Rough figures, taken from calculations and perturbed at random

At the approximate DFT-HSE06 level, diffusion of interstitial Cu in fluorite-type calcium fluoride (+1 charge state) shows a three-dimensional migration energy of 1.24 eV.